Within ML-DFT-r2SCAN, Cs₂Li₃Nb₃Cd₂O₁₂ in P2/m is found to have an estimated least direct gap with spin-orbit coupling of 3.18 eV.